Task: estimate the ML-r²SCAN with hybrid band edges result for amorphous Nb₀.₉Nd₀.₁O₂.₄ on a GaN substrate (remark: a learned potential made the glass; this method failed a lab check; 4f levels left out).
Answer: conduction-band edge of the insulator above that of the semiconductor 0.89 eV

Task: estimate the ML-r²SCAN with hybrid band edges result for amorphous Mg₀.₅Ti₀.₅O₁.₂₉N₀.₁₄ on a 4H-SiC substrate (remark: a learned potential made the glass; this method failed a lab check).
Answer: conduction-band edge of the insulator above that of the semiconductor -0.34 eV

Task: estimate the ML-r²SCAN with hybrid band edges result for amorphous Si₀.₆Sr₀.₄O₀.₉₇N₀.₄₂ on a monolayer MoS₂ substrate (remark: a learned potential made the glass; this method failed a lab check).
Answer: conduction-band edge of the insulator above that of the semiconductor 3.03 eV

Task: estimate the ML-r²SCAN with hybrid band edges result for amorphous Ti₀.₇Mg₀.₃O₁.₇ on a SiGe substrate (remark: a learned potential made the glass; this method failed a lab check).
Answer: conduction-band edge of the insulator above that of the semiconductor 0.81 eV

Q: What does ML-r²SCAN with hybrid band edges give for amorphous Ho₀.₈Y₀.₂O₁.₅ on an AlGaAs₂ substrate (remark: a learned potential made the glass; this method failed a lab check; 4f levels left out)?
A: The conduction-band edge of the insulator above that of the semiconductor is 1.05 eV.

Q: What does ML-r²SCAN with hybrid band edges give for amorphous BN₀.₃₉O₀.₉₁ on a GaN substrate (remark: a learned potential made the glass; this method failed a lab check)?
A: The conduction-band edge of the insulator above that of the semiconductor is 4.26 eV.

Q: What does ML-r²SCAN with hybrid band edges give for amorphous Ho₀.₇Hf₀.₃ON₀.₄₃ on a 4H-SiC substrate (remark: a learned potential made the glass; this method failed a lab check; 4f levels left out)?
A: The conduction-band edge of the insulator above that of the semiconductor is -0.10 eV.

Task: estimate the ML-r²SCAN with hybrid band edges result for amorphous B0.7Nb0.3O1.8 on GaN (remark: a learned potential made the glass; this method failed a lab check).
Answer: conduction-band edge of the insulator above that of the semiconductor 1.63 eV

Q: What does ML-r²SCAN with hybrid band edges give for amorphous Lu0.6Y0.4O1.29N0.14 on SiGe (remark: a learned potential made the glass; this method failed a lab check)?
A: The conduction-band edge of the insulator above that of the semiconductor is 1.89 eV.

Q: What does ML-r²SCAN with hybrid band edges give for amorphous AlTaO₄ on a Si substrate (remark: a learned potential made the glass; this method failed a lab check)?
A: The conduction-band edge of the insulator above that of the semiconductor is 0.90 eV.

Task: estimate the ML-r²SCAN with hybrid band edges result for amorphous Er0.6Ga0.4O1.5 on 4H-SiC (remark: a learned potential made the glass; this method failed a lab check; 4f levels left out).
Answer: conduction-band edge of the insulator above that of the semiconductor -0.21 eV

Task: estimate the ML-r²SCAN with hybrid band edges result for amorphous In₀.₆Si₀.₄O₁.₇ on a Si substrate (remark: a learned potential made the glass; this method failed a lab check).
Answer: conduction-band edge of the insulator above that of the semiconductor -0.38 eV

Q: What does ML-r²SCAN with hybrid band edges give for amorphous Tm₀.₈Y₀.₂O₁.₅ on a monolayer MoS₂ substrate (remark: a learned potential made the glass; this method failed a lab check; 4f levels left out)?
A: The conduction-band edge of the insulator above that of the semiconductor is 3.34 eV.

Task: estimate the ML-r²SCAN with hybrid band edges result for amorphous Sn0.9Dy0.1O1.95 on AlGaAs2 (remark: a learned potential made the glass; this method failed a lab check; 4f levels left out).
Answer: conduction-band edge of the insulator above that of the semiconductor -1.57 eV

Q: What does ML-r²SCAN with hybrid band edges give for amorphous Hf0.7Y0.3O1.85 on Ge7Sn (remark: a learned potential made the glass; this method failed a lab check)?
A: The conduction-band edge of the insulator above that of the semiconductor is 3.14 eV.

Q: What does ML-r²SCAN with hybrid band edges give for amorphous Hf₀.₆Sr₀.₄O₁.₆ on a 4H-SiC substrate (remark: a learned potential made the glass; this method failed a lab check)?
A: The conduction-band edge of the insulator above that of the semiconductor is 0.41 eV.

Task: estimate the ML-r²SCAN with hybrid band edges result for amorphous P₀.₈B₀.₂O₂.₃ on a 4H-SiC substrate (remark: a learned potential made the glass; this method failed a lab check).
Answer: conduction-band edge of the insulator above that of the semiconductor 4.71 eV

Q: What does ML-r²SCAN with hybrid band edges give for amorphous Er₀.₅Ti₀.₅O₁.₅N₀.₁₇ on a Si substrate (remark: a learned potential made the glass; this method failed a lab check; 4f levels left out)?
A: The conduction-band edge of the insulator above that of the semiconductor is 0.65 eV.

Q: What does ML-r²SCAN with hybrid band edges give for amorphous BeZrO₃ on an InP substrate (remark: a learned potential made the glass; this method failed a lab check)?
A: The conduction-band edge of the insulator above that of the semiconductor is 2.58 eV.

Q: What does ML-r²SCAN with hybrid band edges give for amorphous Zr0.6La0.4O1.8 on monolayer WS2 (remark: a learned potential made the glass; this method failed a lab check)?
A: The conduction-band edge of the insulator above that of the semiconductor is 2.66 eV.

Q: What does ML-r²SCAN with hybrid band edges give for amorphous Tm₀.₆Si₀.₄O₁.₇ on a GaN substrate (remark: a learned potential made the glass; this method failed a lab check; 4f levels left out)?
A: The conduction-band edge of the insulator above that of the semiconductor is 2.56 eV.

Q: What does ML-r²SCAN with hybrid band edges give for amorphous Be0.7Ti0.3O1.3 on Si (remark: a learned potential made the glass; this method failed a lab check)?
A: The conduction-band edge of the insulator above that of the semiconductor is 0.76 eV.

Task: estimate the ML-r²SCAN with hybrid band edges result for amorphous Ta₀.₆Zr₀.₄O₂.₃ on a GaAs substrate (remark: a learned potential made the glass; this method failed a lab check).
Answer: conduction-band edge of the insulator above that of the semiconductor 1.31 eV

Q: What does ML-r²SCAN with hybrid band edges give for amorphous Zr₀.₉La₀.₁O₁.₄₂N₀.₃₅ on a 4H-SiC substrate (remark: a learned potential made the glass; this method failed a lab check)?
A: The conduction-band edge of the insulator above that of the semiconductor is -0.13 eV.